amorphous 81.7SiO$_{2}$·13.6BaO·4.7P$_{2}$O$_{5}$ by ML-r²SCAN (remark: a learned potential made the glass) -> static dielectric constant 5.4
amorphous Fe$_{51}$Si$_{49}$ (density 2.299 g/cm³) by ML-r²SCAN (remark: a learned potential made the glass) -> static dielectric constant 17
amorphous 61.1HfO$_{2}$·20.8Al$_{2}$O$_{3}$·18.1La$_{2}$O$_{3}$ by ML-r²SCAN (remark: a learned potential made the glass) -> static dielectric constant 18
amorphous 47.8BaO·41.1SnO$_{2}$·11.1In$_{2}$O$_{3}$ by ML-r²SCAN (remark: a learned potential made the glass) -> static dielectric constant 14